As2Se3O12 in P-1 was studied in ML-HSE06, where its electronic part of the relative permittivity (ε_el) equals 3.2.
Within ML-r2SCAN, PtO2 in Pa-3 is found to have an electronic part of the relative permittivity (ε_el) of 13.
LaWO4Cl in P21/c was studied in ML-r2SCAN, where its ε_elec from r2SCAN equals 3.7.
rhombohedral CuPbF6 in R-3 was studied in ML-HSE06, where its electronic part of the relative permittivity (ε_el) equals 2.7.
Within ML-HSE06, monoclinic PbSn3Ta3LaO14 in C2/m is found to have an electronic part of the relative permittivity (ε_el) of 5.2.
Within ML-PBE0, orthorhombic AlMgYSiO6 in Ibca is found to have an electronic part of the relative permittivity (ε_el) of 3.0.
Sr5O(PO4)3 in P63/m was studied in ML-HSE06, where its electronic part of the relative permittivity (ε_el) equals 2.7.
Within ML-r2SCAN, cubic Cs2MnBC6N6 in Fm-3m is found to have an ε_elec from r2SCAN of 3.0.
orthorhombic RhRa2O5 in Pnma was studied in ML-r2SCANh, where its electronic part of the relative permittivity (ε_el) equals 6.2.
monoclinic AuAg5Cl4 in Cm was studied in ML-HSE06, where its electronic part of the relative permittivity (ε_el) equals 4.7.
Within ML-r2SCAN and r2SCAN+rVV10, trigonal BiMg2CaP in P3m1 is found to have an electronic part of the relative permittivity (ε_el) of 9.
cubic CdCu2O4 in Fd-3m was studied in ML-r2SCAN+U and HSE06, where its electronic part of the relative permittivity (ε_el) equals 7.6.